Predictions of a model fitted to DFT for known or invented materials (not simulated directly).

| compound | symmetry | system | theory | remark | result |
|---|---|---|---|---|---|
| Sr2Co3Pd | R-3m | - | ML-r2SCAN | - | ΔE$_f$ 0.08 eV atom⁻¹ |
| hexagonal AlHf$_2$N | P6$_3$/mmc, no. 194 | - | ML-HSE06 | - | predicted bandgap energy 0.00 eV |
| monoclinic O$_2$RbSb | C2/c, no. 15 | (111) slab | ML-r2SCAN | - | surface energy per unit area 0.27 J/m² |
| monoclinic BaCdF$_9$InZn | C2/c, no. 15 | - | ML-r²SCAN+rVV10 | - | bulk modulus B 67 GPa |
| glassy Hf$_{0.48}$Sr$_{0.26}$Zr$_{0.26}$O$_{1.74}$ | - | - | ML-r2SCAN | a learned potential made the glass | static dielectric constant ε$_0$ 17.8 |
| glassy Te$_{0.75}$Ge$_{0.11}$Se$_{0.11}$Si$_{0.03}$ | - | - | ML-r²SCAN+D3 | a learned potential made the glass | predicted E$_g$ excluding tail states 1.01 eV |
| tetragonal Zr$_3$GeO$_8$(001)/tetragonal InGaP$_2$(112) [zincblende (110)] interface | - | - | ML-r²SCAN+rVV10 with HSE06 band edges | - | valence band offset of Zr$_3$GeO$_8$ with respect to InGaP$_2$ -3.35 eV |
| tetragonal CaCo$_2$O$_4$ | P4$_1$22, no. 91 | - | ML-r2SCAN | - | clamped-ion permittivity ε$_∞$ computed with the r2SCAN functional 6.51 |
| rhombohedral F$_6$MgPd | R$\bar{3}$, no. 148 | (10$\bar{1}$1) slab, from the bulk band edges | ML-HSE06 | - | VBM depth below vacuum 11.46 eV |
| CuZn(110)/Ta-terminated Ta$_2$N(0001) (ε-Fe2N structure) interface | - | - | ML-r²SCAN+rVV10 | this method failed a lab check | ideal work of separation 4.29 J/m² |
| monoclinic CsP$_2$RhS$_7$ | C2, no. 5 | (130) slab | ML-r²SCAN+rVV10 | - | VBM depth below vacuum 5.33 eV |
| Ti$_2$Pd/InAlP$_2$(001) | - | - | ML-r²SCAN with HSE06 band edges | this method failed a lab check | n-type SBH 0.97 eV |
| cubic Cl$_6$GeInRb | F$\bar{4}$3m, no. 216 | substitutional Te on the Ge site (Te$_{Ge}$) | an ML model of the study of a defect (r²SCAN+rVV10, against HSE06's band edges) | further charges may be stable | defect formation energy (DFE) with E$_F$ at the center of the band gap, under defect-favoring growth conditions 1.32 eV |
| orthorhombic Cs$_2$Ni$_3$S$_4$ | Fmmm, no. 69 | - | ML-r²SCAN and r²SCAN+rVV10 | - | total (electronic + ionic) dielectric constant 8.0 |
| Fm-3m Cu(100) on P-3m1 Pd3P2S8(0001) | - | - | ML-r²SCAN+rVV10 with HSE06 band edges | this method failed a lab check | n-type SBH 0.64 eV |
| Li3Mg5GeSb3 | R3m | - | ML-r²SCANh | - | predicted bandgap energy 1.41 eV |
| amorphous P37Te34Ti29 oxide | - | - | ML-r²SCAN+rVV10 | a learned potential made the glass | mass density (ρ) 4.05 g/cm³ |
| Y(0001)/NiGe(210) (MnP structure) interface | - | - | ML-r²SCAN+rVV10 | this method failed a lab check | ideal work of separation 3.22 J/m² |
| amorphous Cu87B13 oxynitride with 65% N | - | - | ML-r2SCAN | a learned potential made the glass | static dielectric constant ε$_0$ 14.3 |
| fcc Ag(111)/orthorhombic PtO$_2$(100) | - | - | ML-r²SCAN+rVV10 with HSE06 band edges | this method failed a lab check | n-type SBH 1.06 eV |
| monoclinic Ni$_2$O$_6$Zn | C2/m, no. 12 | - | ML-r²SCAN+U and HSE06 | - | total (electronic + ionic) dielectric constant 13.6 |
| amorphous Te61Nb23Zr16 oxide | - | - | ML-r²SCAN+rVV10 | a learned potential made the glass | mass density (ρ) 5.21 g/cm³ |
| Ba2V(PO4)3 | P1 | - | ML-r2SCAN | - | hole mass 7.2 m₀ |
| tetragonal CaCu$_2$NiRh$_2$ | P4/mbm, no. 127 | - | ML-r2SCAN | - | shear elastic modulus 57 GPa |